A fitted model's guesses (not simulated directly):

[ML-r2SCAN] MnAuZn (Pc): C66 = 50.0 GPa
[ML-r2SCAN+rVV10] Co4RbTe3O (I4/mcm): C66 = 23.1 GPa
[ML-r2SCAN] SnMg3 (Cmmm): C66 = 22.2 GPa
[ML-r2SCAN] AlAgY2S5 (Cmc2_1): C66 = 31.0 GPa
[ML-r2SCAN] Rh4Ce (Fmmm): C66 = 65.0 GPa
[ML-r2SCAN+rVV10 and r2SCAN] AlGa2Sb3 (I-4m2): C66 = 27.9 GPa
[ML-r2SCAN] Zr15Nb2Mo4 (P-421m): C66 = 29.5 GPa
[ML-r2SCAN] NiPdSi2 (Pmc21): C66 = 101.8 GPa